These calculated values have been blurred a little, so none is exact

Task: estimate the approximate hybrid DFT (HSE06) result for F_i-S_O in m-hafnium oxide (remark: S_O–F_i can rearrange into a lower defect; the host may rearrange around F_i(0); F_i can rearrange into a lower defect).
Answer: E_bind (neutral pair from neutral constituents, > 0 is attractive) 1.39 eV